Machine-learning estimates, not calculations

surrogate HSE06 gives Ca on Mo's site next to La on Mo's site in 2H-MoS2 (remark: shallow levels aren't counted) a position of the -2/-3 level above the VBM of 1.33 eV.
ML-predicted HSE predicts that a defect pair of a Ta-for-Al substitution and vanadium in an interstitial position in wurtzite aluminum nitride in P6₃mc (remark: shallow levels aren't counted) has a transition level above valence band (+3/+2) of 2.48 eV.
estimated HSE06 predicts that the Li_Ga-Ti_Ga complex in wurtzite GaN (remark: shallow levels aren't counted) has a location of ε(0/-1) above the valence band edge of 0.71 eV.
ML-estimated HSE06 predicts that S on the Si site paired with a Sb atom occupying a Si site in zinc-blende SiGe (an ordered alloy) (remark: shallow levels aren't counted) has a E(+3/+2) − E_VBM of 0.1 eV.